crystal	symmetry	method	heat of formation [eV/atom]
La4Pt2In3	C2/m	ML-DFT (r2SCAN)	-0.87
tetragonal Zr$_{4}$Ti$_{2}$Nb$_{4}$In$_{2}$Co	No. 123	ML-DFT (r2SCAN)	-0.13
monoclinic Pt$_{11}$Al$_{5}$ intermetallic	No. 10	ML-DFT (r2SCAN)	-0.84
hexagonal TaHf$_{2}$Ag$_{3}$ intermetallic	No. 187	ML-DFT (r2SCAN)	0.10
orthorhombic CsClO$_{2}$	No. 63	ML-r2SCAN+rVV10	-0.84
triclinic aluminum iron mercury oxide Al$_{4}$FeHgO$_{8}$	No. 2	ML-hybrid DFT (HSE06)	-2.50
tetragonal CaAl$_{4}$VPdRh$_{8}$	No. 130	ML-DFT (r2SCAN)	-0.77
ZnNdGeN3	Pna21	ML-hybrid DFT (HSE06)	-0.61